{"compound": "LuTcFe2", "space_group": "Fm-3m", "method": "ML-r2SCAN", "remark": "without LO-TO splitting", "ω_max(Γ) [cm^-1]": 226}